Estimates from a network trained on simulations

ML-r2SCAN run on Y₂NiZn (Fm3̄m) finished: lowest-energy plasmon = 12.5 eV
ML-r2SCAN run on Y₂Pt₃InAl₄ (P4̄m2) finished: lowest-energy plasmon = 15.2 eV
ML-r2SCAN run on CaSc₂Zn₉ (R3̄m) finished: lowest-energy plasmon = 12.7 eV
ML-r2SCAN run on Ir3Ga (I4/mmm) finished: lowest-energy plasmon = 21.5 eV